# Surrogate-model predictions for possibly hypothetical materials

We ran ML-r2SCAN with HSE06 band edges on the Rh2Sb/AlGaN2(10-10) contact (remark: this method failed a lab check) and found that its electron barrier is 2.25 eV.

When AgZn2GaS4 [Pmn21] (temperature: 300) is calculated with ML-r2SCAN meta-GGA, the mean lattice thermal conductivity with one isotope of each element at 300 K by the Boltzmann equation in r2SCAN is 4.3 W/(m K).

When the NaTcO4 (100) surface [I41/amd] is calculated with ML-r2SCAN+rVV10, the ionization energy is 8.28 eV.

We ran ML-r2SCAN meta-GGA on the Be2SiTe2Br4 (130) surface [Ibam] and found that its ionization energy is 6.01 eV.

We ran ML-r2SCAN+rVV10 on Cr2AlC(0001) (P63/mmc)/UO2F2(0001) (R-3m) (remark: this method failed a lab check) and found that its work of separation is 1.87 J/m².

When Au2YN3 [Immm] is calculated with ML-r2SCAN meta-GGA, the bulk modulus is 136 GPa.

When Ti3Co on amorphous SiO2 is calculated with ML-r2SCAN meta-GGA (remark: a learned potential made the glass), the unrelaxed work of separation is 2.95 J/m².

When Mn2SrCaS4 [P2/m] is calculated with ML-r2SCAN+rVV10, the bulk modulus is 68 GPa.

When crystalline MoTaN2 on a-ZrO2 is calculated with ML-r2SCAN meta-GGA (remark: a learned potential made the glass; this method failed a lab check), the effective work function is 3.84 eV.

When Al3Lu on amorphous SiO2 is calculated with ML-r2SCAN meta-GGA (remark: a learned potential made the glass), the unrelaxed work of separation is 1.38 J/m².

We ran ML-r2SCAN meta-GGA on Nb3Be on a-HfO2 (remark: a learned potential made the glass; this method failed a lab check) and found that its effective work function is 3.75 eV.

When Ho4Be4Al3Si [P-6m2] is calculated with ML-r2SCAN meta-GGA, the phonon-limited resistivity at 300 K is 44.5 μΩ cm.

We ran ML-HSE06 hybrid DFT on the Y21GeAs7O44 (210) surface [C2] (from the bulk band edges) and found that its ionization energy is 5.81 eV.

We ran ML-r2SCAN meta-GGA on Al2TiO5 [Pnma] and found that its predicted band gap is 3.57 eV.

We ran ML-r2SCAN meta-GGA on the ThB2 (11-20) surface [P6/mmm] and found that its work function is 2.80 eV.

When the Li4CaBi2 (0001) surface [R-3m] is calculated with ML-r2SCAN+rVV10, the surface energy is 0.46 J/m².